None of the values below was calculated or measured; each is a machine-learned estimate of what the named method would yield. Some random noise has been added.

What does ML-r2SCAN give for the dopant segregation energy (positive if the dopant prefers the semiconductor interior to every interface site) of V$_{3}$Si (A15) on Ge (110) with Ru at an interstitial site at the interface (remark: an idealized interface)? -3.4 eV.
Estimated best-site segregation energy (interface minus semiconductor interior) for interstitial Hf at the interface of Si (001) with an overlayer of TiPdGe (remark: an idealized interface) (ML-r2SCAN): -2.5 eV.
Property: segregation energy (dopant energy at the best interface site minus that inside the semiconductor); system: P occupying one Si site placed at the BaSi$_{6}$-on-Si (001) interface (remark: an idealized interface); ML-r2SCAN value: -0.89 eV.
Within the ML-r2SCAN approximation, the dopant segregation energy (best interface site relative to the semiconductor interior, negative if the interface is preferred) for an extra Pd atom between lattice sites at the NbIr/Si (001) interface (remark: an idealized interface) takes the value -2.10 eV.
For the dopant segregation energy of substitutional C on the Si site in the interfacial region of Mo$_{3}$Si (A15)/Si (110) (remark: an idealized interface), ML-r2SCAN yields -0.4 eV.
Checked the ML-r2SCAN best-site segregation energy (interface minus semiconductor interior) for Mn at an interstitial site in the interfacial region of Cu (fcc)/Si (001) (remark: an idealized interface) and got -1.88 eV.
Result for an interstitial N atom located at the Si (001)/Hf$_{3}$Ge$_{2}$ boundary (remark: an idealized interface), ML-r2SCAN level, best-site segregation energy (interface minus semiconductor interior): about -3.7 eV.
With ML-r2SCAN, the interface segregation energy (referenced to the dopant inside the semiconductor, negative if the best interface site attracts it) for Mg at a site normally held by Si at the interface of Ta$_{2}$Co on Si (001) (remark: an idealized interface) is -2.8 eV.
ML-r2SCAN dopant segregation energy for the S_Si substitutional defect at the junction of a-TaYO$_{4}$ and Si (001) (remark: an idealized interface; a learned potential made the glass): -1.51 eV.
The ML-r2SCAN functional places the segregation energy (energy change on moving the dopant from inside the semiconductor to its most stable interface site) for an extra Mn atom between lattice sites where a-Al$_{2}$O$_{3}$ meets Si (001) (remark: an idealized interface; a learned potential made the glass) at 0.0 eV.
